Estimates, from a fitted model

Columns: ML-estimated melting point [K]; ML-estimated thermal expansion coefficient α [ppm/°C]; ML-estimated volume per atom [Å³ per atom]; ML-estimated bulk modulus B [GPa]; ML-estimated characteristic Debye temperature [K]
Sm0.6Y0.4B5.7, 2790 5.9 9.91 170 709
Ni7Mo6, 1705 8.7 12.95 240 455
dibromine pentoxide (Br2O5), 378 43.6 15.94 17 222
SrV2O5, 1780 12.5 13.17 59 412
CsNiH3, 697 26.6 15.81 19 188
Zr2TeS4O19, 980 10.9 12.67 52 403
K4H23, 250 38.9 12.80 7.5 293
CRu, 2108 6.0 9.85 310 587
Y6Co23 (Fm-3m, #225), 1508 10.9 14.40 120 320
GaHS2, 849 10.3 18.84 32 306
CeSn, 1753 14.0 30.5 58 210
In2ISe3Au, 1015 12.2 29.6 26 144
NiS4, 778 16.3 18.88 36 310
P-3m1 Al2Cl9Cs3, 621 37.2 31.5 11 144
AlRu2, 2002 9.0 13.68 230 420
copper(II) iodide (CuI2), 649 23.0 32.1 18 134
Cs9Nd3CaBr20, 1030 34.5 41.5 14 124
K2NaGaF6, 1237 26.3 13.97 46 398
rubidium hydrogen selenide (RbHSe), 581 29.3 27.7 14 146
B4H3, 509 27.8 9.23 18 448
SeSF2, 266 34.0 19.95 10 154
bromine monochloride (BrCl) (P2_1/c, #14), 218 49.1 30.6 7.5 129
HoAu2Br9, 524 28.7 32.4 12 107
MnCr2Se4, 1443 8.4 21.0 71 255